# Estimates from a network trained on simulations for known or invented materials (not calculations)

ML-r²SCAN run on melt-quenched amorphous Nb-Ge-B-P-O (cation ratio Nb:Ge:B:P = 50:35:9:6) (remark: a learned potential made the glass) finished: low-frequency dielectric constant = 11
ML-r²SCAN run on amorphous Ba45Fe30Si25 oxide (remark: a learned potential made the glass) finished: low-frequency dielectric constant = 12
ML-r²SCAN run on melt-quenched amorphous Sn/Al-doped In2O3 (10 cation % Sn and 9 cation % Al) (remark: a learned potential made the glass) finished: low-frequency dielectric constant = 16
ML-r²SCAN run on amorphous As29Pb65Se6 (remark: a learned potential made the glass) finished: low-frequency dielectric constant = 29
ML-r²SCAN run on melt-quenched amorphous Nb-Si-Zn-O (cation ratio Nb:Si:Zn = 44:44:12) (remark: a learned potential made the glass) finished: low-frequency dielectric constant = 10
ML-r²SCAN run on amorphous Al60Hf40 oxynitride with 29% N (remark: a learned potential made the glass) finished: low-frequency dielectric constant = 14
ML-r²SCAN run on amorphous Si93P5B2 oxide (remark: a learned potential made the glass) finished: low-frequency dielectric constant = 3.8
ML-r²SCAN run on melt-quenched amorphous germanium-tellurium-selenium (27 at.% Ge, 44 at.% Te and 29 at.% Se) (remark: a learned potential made the glass) finished: low-frequency dielectric constant = 17
ML-r²SCAN run on melt-quenched amorphous B-Te-O (cation ratio B:Te = 53:47) (remark: a learned potential made the glass) finished: low-frequency dielectric constant = 12
ML-r²SCAN run on melt-quenched amorphous Zr-Pb-O (cation ratio Zr:Pb = 58:42) (remark: a learned potential made the glass) finished: low-frequency dielectric constant = 23
ML-r²SCAN run on melt-quenched amorphous Hf-Al-La-O (cation ratio Hf:Al:La = 53:38:9) (remark: a learned potential made the glass) finished: low-frequency dielectric constant = 16
ML-r²SCAN run on amorphous HfO₂–GeO₂ (98 mol% HfO₂, 2 mol% GeO₂) (remark: a learned potential made the glass) finished: low-frequency dielectric constant = 19
ML-r²SCAN run on melt-quenched amorphous Si-K-P-O (cation ratio Si:K:P = 58:27:15) (remark: a learned potential made the glass) finished: low-frequency dielectric constant = 5.2
ML-r²SCAN run on amorphous In44Si35Sb21 oxide (remark: a learned potential made the glass) finished: low-frequency dielectric constant = 11
ML-r²SCAN run on melt-quenched amorphous tungsten-tellurium-selenium (37 at.% W, 52 at.% Te and 11 at.% Se) (remark: a learned potential made the glass) finished: low-frequency dielectric constant = 18
ML-r²SCAN run on melt-quenched amorphous magnesium-germanium-arsenic-antimony (6 at.% Mg, 25 at.% Ge, 56 at.% As and 13 at.% Sb) (remark: a learned potential made the glass) finished: low-frequency dielectric constant = 21
ML-r²SCAN run on amorphous Zr68Sn32 oxide (remark: a learned potential made the glass) finished: low-frequency dielectric constant = 20
ML-r²SCAN run on amorphous Si87Ta13 oxide (remark: a learned potential made the glass) finished: low-frequency dielectric constant = 4.7
ML-r²SCAN run on melt-quenched amorphous Si-K-P-O (cation ratio Si:K:P = 66:21:13) (remark: a learned potential made the glass) finished: low-frequency dielectric constant = 5.0
ML-r²SCAN run on melt-quenched amorphous tantalum-tellurium-sulfur (5 at.% Ta, 65 at.% Te and 30 at.% S) (remark: a learned potential made the glass) finished: low-frequency dielectric constant = 30
ML-r²SCAN run on amorphous Sn75Mg19Ga6 oxide (remark: a learned potential made the glass) finished: low-frequency dielectric constant = 14
ML-r²SCAN run on melt-quenched amorphous Si-doped La2O3 (15 cation % Si) (remark: a learned potential made the glass) finished: low-frequency dielectric constant = 23
ML-r²SCAN run on melt-quenched amorphous Hf-Si-W-O (cation ratio Hf:Si:W = 72:16:12) (remark: a learned potential made the glass) finished: low-frequency dielectric constant = 14
ML-r²SCAN run on amorphous Zn52Sn23Ni14Al11 oxide (remark: a learned potential made the glass) finished: low-frequency dielectric constant = 13
ML-r²SCAN run on amorphous Si48Sr40Al12 oxide (remark: a learned potential made the glass) finished: low-frequency dielectric constant = 8
ML-r²SCAN run on melt-quenched amorphous (Hf0.57Zr0.37Ti0.06)O2 (remark: a learned potential made the glass) finished: low-frequency dielectric constant = 21
ML-r²SCAN run on melt-quenched amorphous silicon-tellurium-selenium (16 at.% Si, 59 at.% Te and 25 at.% Se) (remark: a learned potential made the glass) finished: low-frequency dielectric constant = 17
ML-r²SCAN run on melt-quenched amorphous antimony-selenium-sulfur (36 at.% Sb, 21 at.% Se and 43 at.% S) (remark: a learned potential made the glass) finished: low-frequency dielectric constant = 23
ML-r²SCAN run on melt-quenched amorphous Hf-Ti-Y-O (cation ratio Hf:Ti:Y = 61:20:19) (remark: a learned potential made the glass) finished: low-frequency dielectric constant = 21
ML-r²SCAN run on melt-quenched amorphous aluminum-germanium-nitrogen-hydrogen (30 at.% Al, 29 at.% Ge, 34 at.% N and 7 at.% H, ρ = 2.905 g/cm³) (remark: a learned potential made the glass) finished: low-frequency dielectric constant = 11
ML-r²SCAN run on amorphous Si93Zr7 oxynitride with 80% N (remark: a learned potential made the glass) finished: low-frequency dielectric constant = 9
ML-r²SCAN run on melt-quenched amorphous yttrium-arsenic-selenium (13 at.% Y, 41 at.% As and 46 at.% Se) (remark: a learned potential made the glass) finished: low-frequency dielectric constant = 15